Compound & Symmetry & Functional & Vibrational free energy (600 K) [meV/atom] \\
\hline
Ba1 Ca2 Cl6 & I4/m & ML-r²SCAN+rVV10 & -177 \\